Machine-learning estimates, not calculations

Task: estimate the ML-predicted HSE06 result for the Co interstitial next to the Te_S substitutional defect in bulk 2H-MoS2.
Answer: complex binding energy for total charge +1 -0.03 eV

Q: What does ML-estimated HSE06 give for F on O's site next to Lu on Y's site in cubic Y2O3 (Ia-3) (remark: shallow levels aren't counted)?
A: The transition level below conduction band (0/-1) is 0.54 eV.

Q: What does ML-predicted HSE06 give for a nearest-neighbor pair of an Y atom occupying a Ga site and C replacing a Ga atom in wurtzite GaN?
A: The pair binding energy (C_Ga(+1) + Y_Ga(0) + e⁻ → C_Ga–Y_Ga(0)) is 0.75 eV.

Q: What does ML-estimated HSE06 give for interstitial Pd atoms in the 0 charge state in BN (zinc-blende)?
A: The migration enthalpy is 1.29 eV.

Task: estimate the ML-HSE06 result for a complex of Al on the Zn site and a Li atom at an interstitial site in wurtzite ZnO.
Answer: binding energy, neutral complex from neutral partners -0.59 eV

Task: estimate the estimated HSE06 result for a complex of Li replacing an Al atom and substitutional Zn on the Al sublattice in sapphire (Al2O3) (remark: shallow levels aren't counted).
Answer: thermodynamic -2/-3 level above the valence band 2.34 eV

Task: estimate the surrogate HSE06 result for C on O's site next to Se on O's site in monoclinic ZrO2 (P21/c) (remark: shallow levels aren't counted).
Answer: +1/0 level relative to the VBM 2.94 eV

Task: estimate the ML-predicted HSE06 result for Ta occupying one Ga site in the first coordination shell of Zr at a site normally held by Ga in β-Ga2O3 (C2/m).
Answer: neutral complex dissociation energy 0.18 eV

Task: estimate the ML-estimated HSE06 result for Ba occupying one Hf site and C occupying one Hf site on neighbouring sites in monoclinic HfO2 (P21/c).
Answer: binding energy for Ba_Hf(0) + C_Hf(+1) → Ba_Hf–C_Hf(+1) 2.19 eV

Task: estimate the ML-estimated HSE06 result for a complex of zinc in place of one aluminum atom and a carbon atom at an interstitial site in wurtzite AlN (P63mc).
Answer: binding energy for E_F pinned at the valence band's top 2.28 eV

Task: estimate the estimated r2SCAN result for F migration by the interstitial mechanism in TiO2 (P42/mnm) (rutile, charge +1).
Answer: migration barrier 1.54 eV

Task: estimate the surrogate r2SCAN result for interstitial Be diffusion in CaF2 (Fm-3m) (fluorite-type, charge 0).
Answer: activation energy for migration 0.79 eV

Q: What does estimated HSE06 give for a single As atom replacing Si immediately neighbouring the N monovacancy in β-Si3N4 (remark: shallow levels aren't counted)?
A: The thermodynamic charge transition level (0/-2) from the valence band is 3.99 eV.

Task: estimate the ML-estimated r2SCAN result for W substituting Ti and migrating via a Ti vacancy in TiC (rock-salt).
Answer: migration barrier 5.5 eV

Q: What does ML-HSE06 give for Fe substituting for In in the first coordination shell of the Be-on-Zn substitution in InGaZnO4 (P2/m) (an ordered alloy) (remark: shallow levels aren't counted)?
A: The energy of the +1/0 transition above the valence band top is 0.47 eV.

Q: What does ML-HSE06 give for a complex of Al replacing a C atom and a N atom at an interstitial site in diamond (C) (remark: shallow levels aren't counted)?
A: The ε(-1/-2) − E_V is 4.15 eV.

Task: estimate the ML-predicted HSE06 result for Zr atom at an interstitial site in charge state +4 in WS2 (P63/mmc) (bulk 2H).
Answer: migration energy 1.44 eV

Task: estimate the ML-estimated HSE06 result for a single B atom replacing Al next to P at a site normally held by Al in zinc-blende AlAs (F-43m).
Answer: binding energy with pair and constituents neutral 0.21 eV

Q: What does estimated r2SCAN give for O migration by the vacancy mechanism in SiC (F-43m) (3C, on C's site, paired with a vacancy of C, charge -2)?
A: The energy barrier for diffusion (excluding formation) is 4.12 eV.

Task: estimate the ML-predicted HSE06 result for substitutional Al on the Hf site and the Ba-on-Hf substitution on neighbouring sites in HfZrO4 (Pc) (an ordered alloy).
Answer: binding energy (positive if they attract) (Fermi level at the conduction band's bottom) 0.38 eV

Task: estimate the ML-estimated HSE06 result for Na substituting for In as a nearest neighbour of a single Al atom replacing In in bixbyite In2O3.
Answer: defect-pair binding energy for Al_In(0) + Na_In(-1) → Al_In–Na_In(-1) 0.49 eV

Task: estimate the ML-HSE06 result for a complex of a single C atom replacing Se and O at an interstitial site at nearest-neighbour separation in zinc-blende ZnSe (remark: shallow levels aren't counted).
Answer: thermodynamic -1/-2 level above the valence band 1.4 eV

Q: What does ML-estimated r2SCAN give for Br_As + V_As complex carrying total charge -1 in GaAs (zinc-blende)?
A: The migration energy is 2.8 eV.

Task: estimate the estimated r2SCAN result for Cr_Zr with a neighbouring V_Zr in rock-salt ZrN.
Answer: long-range migration barrier 3.71 eV